Machine-learning estimates, not calculations

Calculations on Sr on Y's site next to Zn on Y's site in cubic Y2O3 (Ia-3) with ML-HSE06 (remark: shallow levels aren't counted) yield a -1/-2 thermodynamic level (from VBM) of 1.46 eV.
Calculations on the +3 state of Bi interstitial in 3C-SiC with surrogate r2SCAN yield an activation energy for migration of 3.83 eV.
With surrogate HSE06, we obtain for an interstitial Fe atom in the first coordination shell of Hf at a site normally held by Al in wurtzite AlN a binding energy, neutral complex from neutral partners of 0.84 eV.
With estimated HSE06, we obtain for phosphorus on the aluminum site paired with a sodium atom at an interstitial site in θ-Al2O3 (remark: shallow levels aren't counted) a ε(-1/-3) − E_V of 6.5 eV.
Calculations on the Mo interstitial [+1] in BAs (zinc-blende) with ML-HSE06 yield a diffusion barrier of 1.87 eV.
Calculations on the N interstitial and one F atom in place of a host Si atom on neighbouring sites in silicon with ML-estimated HSE06 (remark: shallow levels aren't counted) yield a thermodynamic +2/+1 level above the valence band of 0.25 eV.
With surrogate HSE06, we obtain for the Al_W-Be_i complex in 2H-WS2 a binding energy when E_F lies at mid-gap of 2.73 eV.
With ML-predicted HSE06, we obtain for Sb in place of one In atom beside Hf at a Zn site in crystalline InGaZnO4, with Ga and Zn ordered in rows a complex binding energy for total charge +4 of -1.01 eV.
Calculations on the nearest-neighbour configuration of P on the Ce sublattice and the C_i defect in cubic CeO2 with surrogate HSE06 yield a binding energy with pair and constituents neutral of 2.56 eV.
With ML-predicted r2SCAN, we obtain for interstitial tungsten diffusion in GeO2 (P3121) (α-quartz, charge +3) a long-range migration barrier of 1.31 eV.
With surrogate HSE06, we obtain for tungsten substituting for zinc next to interstitial selenium in zinc-blende ZnSe (remark: shallow levels aren't counted) a +1/0 charge-state transition energy above the VBM of 1.5 eV.
Calculations on Ta on Hf's site next to interstitial Cr in m-HfO2 with ML-estimated HSE06 (remark: shallow levels aren't counted) yield an energy of the +5/+4 transition above the valence band top of 0.97 eV.